Q: What does ML-DFT-r2SCAN give for tetragonal Ti2Pd2Cr2InGa (P-4m2, #115)?
A: The estimated Eg is 0.0 eV.

Q: What does ML-DFT-r2SCAN give for monoclinic Mg3Al2In4 (C2/m, #12)?
A: The estimated Eg is 0.0 eV.